Estimates, from a fitted model

Note that the room-temperature ML-estimated refractive index of SnH2 (Fm-3m) is 2.33. Recall that the ML-estimated refraction index of Si3Fe3Rh2O12 is 2.1.